monolayer WS₂ contacted by PtTe₂ by ML-r2SCAN+rVV10 → Wad (unrelaxed) 0.27 J m-2
LuV6In6 in P6/mmm by ML-PBEsol + SOC → bulk resistivity at room temperature 99 μΩ·cm
Sr2Si3O8 in P21, (001) surface by an ML model of the study of adsorption in HSE06 (starting from r2SCAN's structures) → E_ads(F) from HSE06 1.06 eV
Ti (titanium) in P6₃/mmc, Ag as a dilute alloying solute by ML-r2SCAN meta-GGA → ΔH_sol (elemental solute reference) 0.43 eV